Machine-learning estimates, not calculations

compound & functional & remark & result \\
\hline
P63/mmc Zr(0001) on Fd-3m Fe3O4(110) & ML-r²SCAN+rVV10 & - & work of interfacial separation 3.8 J m⁻² \\
P4/mmm MnGa(001) on I4/mcm W2B(001) & ML-r²SCAN+rVV10 & - & work of interfacial separation 5.4 J m⁻² \\
P63/mmc Ti(0001) on Cmcm TlI(010) & ML-r²SCAN+rVV10 & this method failed a lab check: work of separation & work of interfacial separation 1.4 J m⁻² \\
rhombohedral Bi(0001) on top of orthorhombic Na$_{2}$PtO$_{2}$(011) & ML-r²SCAN+rVV10 & this method failed a lab check: work of separation & work of interfacial separation 0.4 J m⁻² \\
Pnna BiTaO4(010) on Pnnm FeP2(001) & ML-r²SCAN+rVV10 & - & work of interfacial separation 1.7 J m⁻² \\
Cd(0001) in contact with LaGaO$_{3}$(010) & ML-r²SCAN+rVV10 & this method failed a lab check: a work of adhesion's change between two substrates & work of separation (WoS) 1.3 J m⁻² \\
tetragonal MgH$_{2}$(100) on top of tetragonal Sr$_{4}$P$_{2}$O(101) & ML-r²SCAN+rVV10 & - & work of interfacial separation 0.8 J m⁻² \\
cubic Pd$_{3}$Sn(111) on top of orthorhombic Si$_{2}$N$_{2}$O(010) & ML-r²SCAN+rVV10 & this method failed a lab check: work of separation & work of interfacial separation 1.7 J m⁻² \\
Fd-3m LaPt2(111) on Imma BaAg2(011) & ML-r²SCAN+rVV10 & - & work of interfacial separation 1.4 J m⁻² \\
Pm-3m PrMg(100) on Fm-3m Co2MnSi(110) & ML-r²SCAN+rVV10 & - & work of interfacial separation 3.1 J m⁻² \\
cubic KBr(100) on top of cubic RbH(100) & ML-r²SCAN+rVV10 & - & work of interfacial separation 0.2 J m⁻² \\
Ce(001) in contact with corundum-structured Ga$_{2}$O$_{3}$(0001) & ML-r²SCAN+rVV10 & this method failed a lab check: a work of adhesion's change between two substrates & work of separation (WoS) 2.6 J m⁻² \\
cubic K$_{2}$SiF$_{6}$(110) on top of cubic NaCl(110) & ML-r²SCAN+rVV10 & - & work of interfacial separation 0.4 J m⁻² \\
Pm-3m PrB6(111) on Fd-3m LaNi2(111) & ML-r²SCAN+rVV10 & - & work of interfacial separation 2.3 J m⁻² \\
cubic Au(100) on top of rhombohedral Ba$_{2}$BiSbO$_{6}$(10-14) & ML-r²SCAN+rVV10 & this method failed a lab check: work of separation & work of interfacial separation 0.8 J m⁻² \\
cubic Fe$_{3}$Al(110) on top of cubic LuPd(110) & ML-r²SCAN+rVV10 & - & work of interfacial separation 2.9 J m⁻² \\